Surrogate-model predictions

* cubic Pd (100)/rhombohedral Bi2Te2S (0001) stack: ML-predicted r²SCAN+rVV10 (remark: this method failed a lab check: work of separation) work of separation 1.5 J m-2
* Tl (0001) bonded to Ti-terminated Ti5Si3 (10−11): ML-predicted r²SCAN+rVV10 (remark: this method has passed no lab check, and failed one on pairs that react) work of separation 1.8 J m-2